# Values estimated by a neural network

With ML-r2SCAN with hybrid band edges, we obtain for the a-La0.6Ga0.4O1.5/MoS2 monolayer interface (remark: a learned potential made the glass; this method failed a lab check) a CBO (La0.6Ga0.4O1.5 − MoS2) of 3.09 eV.